Values estimated by a neural network (not first-principles results):

Al3BiTe6 [P622], temperature: 300 | ML-r2SCAN+rVV10 | mean lattice thermal conductivity with one isotope of each element at 300 K by the Boltzmann equation in r2SCAN 1.0 W/(m K)
ZnLiCsO2 [I-4m2], at 300 kelvin | ML-r²SCAN | isotopically pure lattice thermal conductivity 3 W/(m K)
Na2SiH6 [P4_2/mnm] | ML-r²SCAN | mean lattice thermal conductivity with one isotope of each element at 300 K by the Boltzmann equation in r2SCAN 4 W/(m K)
Ca2NBr [P63/mmc], at 300 K | ML-r²SCAN | isotopically pure lattice thermal conductivity 5 W/(m K)
AlScSiS5 [Pmc2_1], at 300 kelvin | ML-r2SCAN+rVV10 | isotopically pure lattice thermal conductivity 6 W/(m K)
Cs3Na3Si2Pd3C7 [P4_12_12], temperature: 300 | ML-r²SCAN | mean lattice thermal conductivity with one isotope of each element at 300 K by the Boltzmann equation in r2SCAN 1.9 W/(m K)
Al2GaAs3 [Cc] | ML-r²SCAN | mean lattice thermal conductivity with one isotope of each element at 300 K by the Boltzmann equation in r2SCAN 40 W/(m K)
Mo7Gd7O30 [R-3], at 300 kelvin | ML-r2SCAN+U | isotopically pure lattice thermal conductivity 2.0 W/(m K)
CaSnP2 [I-42d], temperature: 300 | ML-r²SCAN | mean lattice thermal conductivity with one isotope of each element at 300 K by the Boltzmann equation in r2SCAN 1.9 W/(m K)
TlAsO4 [Cmcm], at 300 K | ML-r²SCAN | isotopically pure lattice thermal conductivity 3.0 W/(m K)
ZrY2K2S6 [C2/c] | ML-r²SCAN | mean lattice thermal conductivity with one isotope of each element at 300 K by the Boltzmann equation in r2SCAN 2.5 W/(m K)
CsNbN2 [Cmce] | ML-r²SCAN | mean lattice thermal conductivity with one isotope of each element at 300 K by the Boltzmann equation in r2SCAN 2.4 W/(m K)